## Ca$_{2}$Ce$_{7}$O$_{16}$ in R-3, rhombohedral, T/K = 300
ML-r2SCAN results
isotopically pure lattice thermal conductivity: 4.7 W/(m K)